Machine-learning estimates, not calculations

Crystal	Space group	Case	Method	Remark	Result
4H-SiC	P63mc	Co interstitial as a nearest neighbour of substitutional Cr on the C site	surrogate HSE06	shallow levels aren't counted	E(+1/0) − E_VBM 2.2 eV
cubic GaAs	-	P at an As site paired with a vacancy on the Ga site	surrogate HSE06	shallow levels aren't counted	transition level above valence band (-1/-2) 0.55 eV
cuprite Cu2O	-	Ag at a Cu site next to a F atom at an interstitial site	estimated HSE06	shallow levels aren't counted	transition level above valence band (0/-1) 0.59 eV
rutile SnO2	P42/mnm	complex of arsenic substituting for oxygen and gallium in place of one tin atom	ML-HSE06	shallow levels aren't counted	transition level for +4/+2 relative to the VBM 1.4 eV
alpha-Al2O3	R-3c	complex of beryllium at an aluminum site and a zinc atom occupying an aluminum site	estimated HSE06	shallow levels aren't counted	ε(-1/-2) referenced to the valence band edge 1.85 eV
HfZrO4	Pc	1NN complex of Al occupying one Zr site with Ca on the Hf sublattice, an ordered alloy	surrogate HSE06	shallow levels aren't counted	-1/-3 ionization level above the VBM 1.71 eV
cubic Sc2O3	Ia-3	C_O-I_O pair	surrogate HSE06	shallow levels aren't counted	transition level above valence band (+3/+1) 2.7 eV
β-Ga2O3	C2/m	Ga at a site normally held by O as a nearest neighbour of substitutional Mg on the Ga site	estimated HSE06	shallow levels aren't counted	transition level above valence band (0/-1) 3.68 eV
monoclinic HfO2	P21/c	first-neighbour pair formed by Na on the Hf sublattice and an interstitial Be atom	surrogate HSE06	shallow levels aren't counted	energy of the -1/-3 transition above the valence band top 5.25 eV
baddeleyite (ZrO2)	-	complex of Ba on the Zr site and In at a Zr site	ML-predicted HSE06	shallow levels aren't counted	transition level above valence band (0/-1) 0.83 eV
litharge-type SnO	-	Br_O-Mn_i complex	ML-predicted HSE06	shallow levels aren't counted	energy of the +3/+2 transition above the valence band top 0.09 eV
wurtzite AlN	P63mc	single La atom replacing Al adjacent to the Si_N substitutional defect	ML-predicted HSE06	shallow levels aren't counted	transition level above valence band (+5/+4) 0.27 eV